Machine-learning estimates, not calculations

Within surrogate r²SCAN, Cr interstitial migration in monoclinic hafnium(IV) oxide (charge state +1) is found to have a migration barrier of 2.9 eV.

Vac_Si-mediated Fe_Si diffusion in 4H-carborundum (charge state -1) was studied in ML-r²SCAN, where its migration barrier equals 3.54 eV.